Estimates, from a fitted model

ML-estimated work function [electron volts]:
TlPb₂Br₅ (thallium dilead pentabromide) is 4.6
I4₁/a Cl₄GdNa is 4.4
SnAs2Se6 is 5.2
Cd0.9Mg0.1Te is 5.0
Hf₀.₈₇Ti₀.₁₃B₂ is 4.4
HoNi₀.₆₄₄Ge₀.₂₇₆Sb is 3.9
ordered CsHf₀.₅Ti₀.₅F₅ is 4.8
P0.99Bi0.01 is 4.3
SnH₅CN₂Cl₃ is 5.0
Pd₀.₈Co₀.₂ is 5.0
BaH5N2SnCl3 is 4.6
LiSe₂ is 4.8
La0.5Ca0.5B6 is 2.8
MgAgSCl is 5.3
CuFPbSe is 5.1
OSe₈ is 5.0
CuFRbSe is 3.7
AsC₃H₉I₃La is 4.5
Bi0.2Sb1.8Te1.85Se1.15 is 5.0
Nb₀.₈₈₅B₁.₆Ni₀.₄ is 4.6
P₄Sc₁₅ is 3.3
Al₂I₇K is 4.6
TiZr₆ is 3.9
TlBi₀.₅₂Sb₀.₄₈Se₂ is 4.9